Surrogate-model predictions

4H-carborundum, pair made of carbon on the silicon site and a potassium-on-silicon substitution; surrogate DFT-HSE06 (remark: shallow levels aren't counted); ε(0/−) − Ev: 1.19 eV
HfO2 (Pca21), La on Hf's site next to interstitial Cr; ML-predicted DFT-HSE06 (remark: shallow levels aren't counted); Ec − ε(0/−): 2.09 eV